{"formula": "MgZnTcO4", "sg": "Imma", "case": "(101) surface, from the bulk band edges", "xc": "ML-HSE06", "ionization potential [eV]": 4.7}
{"formula": "CaP2O6N2H6", "sg": "P-3, No. 147", "case": "(10-11)-oriented surface, from the bulk band edges", "xc": "ML-r2SCAN", "ionization potential [eV]": 7.1}